Q: What does ML-r²SCAN give for Al$_{2}$O$_{3}$-GeO$_{2}$-CaO glass (molar ratio 34.2:47:18.8) (remark: a learned potential made the glass)?
A: The predicted energy gap including band tails is 3.80 eV.

Q: What does ML-HSE06 give for amorphous As18Ge12Si12Se58 (remark: a learned potential made the glass)?
A: The predicted band gap (tail states excluded) is 2.35 eV.